A fitted model's guesses (not simulated directly).

We ran ML-DFT-r2SCAN on the (010) facet of Ba₂YAlRe₂O₁₂ (space group P2₁/c) and found that its IP is 6.18 eV.
We ran ML-DFT-r2SCAN on the (010) surface of NaBNH5 (space group Pbca) and found that its IP is 5.40 eV.
When the (110) facet of Ca₅Sn₂As₆ (space group Pbam) is calculated with ML-DFT-r2SCAN, the IP is 2.79 eV.
We ran ML-r²SCAN+rVV10 on the (010) facet of CuInSrS₃ (space group Cmcm) and found that its IP is 4.51 eV.
When the (100) facet of Ti₂GaPdRuO₁₀ (space group P4₂/mnm) is calculated with ML-DFT-r2SCAN, the IP is 7.16 eV.
When the (100) facet of Ag₂ZnIn₂S₅ (space group C222₁) is calculated with ML-DFT-r2SCAN, the IP is 6.04 eV.
When the (100) surface of Zn2GeO3 (space group Fm-3c) is calculated with ML-DFT-r2SCAN, the IP is 5.36 eV.
We ran ML-DFT-r2SCAN on the (111) facet of Sr₅Nb₂N₇ (space group P1̄) and found that its IP is 2.27 eV.
We ran ML-DFT-r2SCAN on the (010) surface of Zn2AlO2N (space group Cmc21) and found that its IP is 5.78 eV.
We ran ML-DFT-r2SCAN on the (210) facet of KBC₂O₆ (space group C2) and found that its IP is 6.68 eV.
When the (001) facet of caesium tetrathiomolybdate (space group Pnma) is calculated with ML-r²SCAN+rVV10, the IP is 5.12 eV.
When the (100) surface of NaLa3GeS3 (space group I4132) is calculated with ML-DFT-r2SCAN, the IP is 3.51 eV.
We ran ML-DFT-r2SCAN on the (101) facet of LiFeTiO₄ (space group Imma) and found that its IP is 4.84 eV.
When the (100) facet of Ba₂₄RhBi₅I₃₀ (space group C2/m) is calculated with ML-DFT-r2SCAN, the IP is 3.48 eV.
When the (10-14) surface of YAlO3 (space group R-3c) is calculated with ML-DFT-r2SCAN, the IP is 6.79 eV.
We ran ML-DFT-r2SCAN on the (110) facet of Tl₃TaS₄ (space group I4̄3m) and found that its IP is 5.63 eV.